Formula; Method; Result
R-3m KLuS2(10-14) on F-43m GaSb(110); ML-r2SCAN+rVV10 with HSE06 band edges; band offset VBM(KLuS₂) − VBM(GaSb) -1.7 eV
orthorhombic YCuS₂ (100)/cubic GaN (111)B junction, fit 2; ML-r2SCAN+rVV10 with HSE06 band edges; band offset VBM(YCuS₂) − VBM(GaN) 0.9 eV